Machine-learning estimates, not calculations

Calculations on R-3m CuAlO2(01-12) with a Fd-3m MgRh2O4(110) overlayer with ML-r2SCAN+rVV10 yield a work of separation of 1.5 J/m². Calculations on R-3m RbSmO2(10-14) with a P6_3/mmc Ti(0001) overlayer with ML-r2SCAN+rVV10 (remark: this method failed a lab check: work of separation) yield a work of separation of 1.7 J/m². Calculations on R-3m Bi3Se4(0001) with a R-3m As(0001) overlayer with ML-r2SCAN+rVV10 yield a work of separation of 0.24 J/m². With ML-r2SCAN+rVV10, we obtain for P6/mmm TaB2(0001) with an I4/mmm Pt2Si(100) overlayer a work of separation of 4.38 J/m². Calculations on Im-3m V(100) with a P4/nmm ZrS(001) overlayer with ML-r2SCAN+rVV10 yield a work of separation of 2.48 J/m². Calculations on I-43d Y2C3(100) with a Pm-3m RuAl(100) overlayer with ML-r2SCAN+rVV10 yield a work of separation of 3.86 J/m². With ML-r2SCAN+rVV10, we obtain for 4H SiC(0001)A with a P6_3/mmc Ti(10-11) overlayer (remark: this method failed a lab check: work of separation) a work of separation of 6.72 J/m². With ML-r2SCAN+rVV10, we obtain for C2/m TaSb2(20-1) on P4/mmm NbRu(101) a work of separation of 3.19 J/m². Calculations on I-42d CuBSe2(110) with a Pnma Pd3B(010) overlayer with ML-r2SCAN+rVV10 (remark: this method failed a lab check: work of separation) yield a work of separation of 1.43 J/m². Calculations on I4/mmm Y2BiO2(101) with a Pbam Ti9Se2(100) overlayer with ML-r2SCAN+rVV10 yield a work of separation of 2.43 J/m². With ML-r2SCAN+rVV10, we obtain for P21/m HfS3(001) on Pmmm KAuO2(001) a work of separation of 0.26 J/m². With ML-r2SCAN+rVV10, we obtain for F-43m ScPtSb(110) with a P-4m2 Si3Ge(112) [diamond structure (110)] overlayer a work of separation of 2.01 J/m².